Machine-learning estimates, not calculations

Compound & Space group & System & Method & Remark & Result \\
\hline
HfZrO4 & Pc & Be on Zr's site next to a vacancy of O, an ordered alloy & estimated HSE06 & - & binding energy (positive if they attract) (Fermi level at the conduction band's bottom) -0.24 eV \\
β-Ga2O3 & C2/m & La on Ga's site next to Ti on Ga's site & ML-estimated HSE06 & - & binding energy (positive if they attract) (Fermi level at the host's own trapped hole's level) -0.04 eV \\
4H-SiC & P63mc & B on Si's site next to interstitial N & surrogate HSE06 & - & binding energy (positive if they attract) (Fermi level at the conduction band's bottom) 0.38 eV \\
rutile titania & - & rhenium at the titanium position neighboring arsenic at the oxygen position & estimated HSE06 & shallow levels aren't counted & transition level above valence band (+1/0) 2.54 eV \\
gallium antimonide (GaSb) & - & lithium interstitial neighboring silicon at the antimony position & surrogate HSE06 & - & binding energy (positive if they attract) (Si_Sb(-1) + Li_i(+1) → Si_Sb–Li_i(0)) 0.26 eV \\
calcium fluoride (CaF2) & Fm-3m & migration of the cobalt interstitial, fluorite-type, q = 0 & surrogate r2SCAN & - & migration barrier 1.15 eV \\
CuAu-I ordered In0.5Ga0.5As & - & oxygen at the arsenic position neighboring boron at the indium position, compositionally ordered alloy & estimated HSE06 & shallow levels aren't counted & transition level above valence band (+1/-1) 0.6 eV \\
zircon (ZrSiO4) & - & phosphorus at the silicon position neighboring boron at the silicon position & ML-predicted HSE06 & shallow levels aren't counted & transition level above valence band (+2/+1) 0.2 eV \\
stannous oxide (SnO) & P4/nmm & migration of the germanium interstitial, tetragonal, q = 0 & estimated r2SCAN & - & migration barrier 0.74 eV \\
tungsten (W) & - & diffusion of the Be_W-v_W complex & ML-r2SCAN & - & migration barrier 1.76 eV \\
monoclinic HfO2 & P21/c & Si on Hf's site next to Te on O's site & surrogate HSE06 & - & binding energy (positive if they attract) (Si_Hf(0) + Te_O(+2) → Si_Hf–Te_O(+2)) 2.51 eV \\
θ-aluminium oxide & - & yttrium at the aluminum position neighboring carbon at the oxygen position & ML-predicted HSE06 & shallow levels aren't counted & transition level above valence band (+3/+2) 1.82 eV \\